Estimates for ideal, clean interfaces

Formula & Method & Remark & Result \\
\hline
film of Ni₃Sn₄(20-1) (C2/m) on Ge(111) (Fd-3m) & estimated r2SCAN+rVV10 & this method failed a lab check: work of separation & work of interfacial separation 1.96 J m⁻² \\
film of TiSi₂(010) (Fddd) on Si₂CN₄(100) (Aea2) & estimated r2SCAN+rVV10 & this method failed a lab check: work of separation & work of interfacial separation 1.43 J m⁻² \\
film of Nb₃Te₄(10-10) (P6₃/m) on RbDyO₂(10-14) (R-3m) & estimated r2SCAN+rVV10 & this method failed a lab check: work of separation & work of interfacial separation 1.07 J m⁻² \\
film of Th(111) (Fm-3m) on Mn₂Au(110) (I4/mmm) & estimated r2SCAN+rVV10 & - & work of interfacial separation 2.62 J m⁻² \\
film of La(100) (Fm-3m) on NiGe(011) (Pnma) & estimated r2SCAN+rVV10 & - & work of interfacial separation 2.93 J m⁻² \\
film of In(001) (I4/mmm) on Ca₂Sn(001) (Pnma) & estimated r2SCAN+rVV10 & this method failed a lab check: work of separation & work of interfacial separation 1.15 J m⁻² \\
film of Nb(110) (Im-3m) on Pt₃Ge(112) (I4/mcm) & estimated r2SCAN+rVV10 & - & work of interfacial separation 4.76 J m⁻² \\
Immm Nb3B4(001) on P-4m2 CdZnTe2(100) [zincblende (110)] & estimated r2SCAN+rVV10 & this method failed a lab check: work of separation & work of interfacial separation 1.95 J m⁻² \\
Co(0001) on a Sr-terminated SrHfO₃(010) substrate & estimated r2SCAN+rVV10 & this method failed a lab check: a work of adhesion's change between two substrates & work of separation (WoS) 1.27 J m⁻² \\
film of BaF₂(111) (Fm-3m) on AgCuS(001) (Cmcm) & estimated r2SCAN+rVV10 & - & work of interfacial separation 0.56 J m⁻² \\
film of ThRh₃(111) (Pm-3m) on MgTe₂(100) (Pa-3) & estimated r2SCAN+rVV10 & this method failed a lab check: work of separation & work of interfacial separation 2.21 J m⁻² \\
I4/mcm Ni2B(211) on Fm-3m SrO(100) & estimated r2SCAN+rVV10 & this method failed a lab check: work of separation & work of interfacial separation 1.06 J m⁻² \\
film of ScGe(010) (Cmcm) on V₃B₄(001) (Immm) & estimated r2SCAN+rVV10 & - & work of interfacial separation 3.08 J m⁻² \\
I-4 Ni3P(110) on P4mm BaTiO3(100) & estimated r2SCAN+rVV10 & this method failed a lab check: work of separation & work of interfacial separation 1.28 J m⁻² \\
film of BaAg₅(10-10) (P6/mmm) on TiO₂(100) (P4₂/mnm) & estimated r2SCAN+rVV10 & this method failed a lab check: work of separation & work of interfacial separation 1.31 J m⁻² \\
film of HfMo₂(110) (Fd-3m) on Pt₃Ge(112) (I4/mcm) & estimated r2SCAN+rVV10 & - & work of interfacial separation 5.49 J m⁻² \\
film of PtCoO₂(0001) (R-3m) on CdF₂(111) (Fm-3m) & estimated r2SCAN+rVV10 & this method failed a lab check: work of separation & work of interfacial separation 1.93 J m⁻² \\
Au(111) on LaInO3(001) (orthorhombic perovskite structure) & estimated r2SCAN+rVV10 & this method failed a lab check: a work of adhesion's change between two substrates & work of separation (WoS) 0.92 J m⁻² \\
R-3 CrBr3(0001) on Fm-3m Cs2TeCl6(111) & estimated r2SCAN+rVV10 & - & work of interfacial separation 0.22 J m⁻² \\
Fd-3m LaNi2(111) on C2/c ZnSiO3(100) & estimated r2SCAN+rVV10 & this method failed a lab check: work of separation & work of interfacial separation 3.44 J m⁻² \\
film of WTe₂(001) (Pmn2₁) on LaH₂(110) (Fm-3m) & estimated r2SCAN+rVV10 & - & work of interfacial separation 0.99 J m⁻² \\
film of Tc(0001) (P6₃/mmc) on RhF₃(01-12) (R-3c) & estimated r2SCAN+rVV10 & this method failed a lab check: work of separation & work of interfacial separation 2.33 J m⁻² \\
Pmmn Ag3Sn(021) on P42/mnm TaO2(100) & estimated r2SCAN+rVV10 & - & work of interfacial separation 0.64 J m⁻² \\
film of BaO₂H₂(001) (P2₁/c) on AgAlS₂(101) (I-42d) & estimated r2SCAN+rVV10 & - & work of interfacial separation 0.77 J m⁻² \\
film of Li(110) (Im-3m) on Au(111) (Fm-3m) & estimated r2SCAN+rVV10 & - & work of interfacial separation 2.36 J m⁻² \\
film of GaAs(110) (F-43m) on Li₂O(111) (Fm-3m) & estimated r2SCAN+rVV10 & - & work of interfacial separation 0.28 J m⁻² \\
film of Cu₃Sn(100) (Pmmn) on TiO₂(101) (I4₁/amd) & estimated r2SCAN+rVV10 & this method failed a lab check: work of separation & work of interfacial separation 0.47 J m⁻² \\
film of NbIr₃(111) (Pm-3m) on ScPt₃(111) (Pm-3m) & estimated r2SCAN+rVV10 & - & work of interfacial separation 5.42 J m⁻² \\
film of Ca₃WO₆(10-1) (P2₁/c) on ZnAl₂O₄(110) (Fd-3m) & estimated r2SCAN+rVV10 & - & work of interfacial separation 2.59 J m⁻² \\
film of Ni(111) (Fm-3m) on Zr₃Al₃C₅(0001) (P6₃/mmc) & estimated r2SCAN+rVV10 & - & work of interfacial separation 3.71 J m⁻² \\
film of ScB₁₂(110) (Fm-3m) on PrCd(110) (Pm-3m) & estimated r2SCAN+rVV10 & - & work of interfacial separation 3.23 J m⁻² \\
film of Cs₂S(101) (Pnma) on Li₂O(111) (Fm-3m) & estimated r2SCAN+rVV10 & - & work of interfacial separation 0.22 J m⁻² \\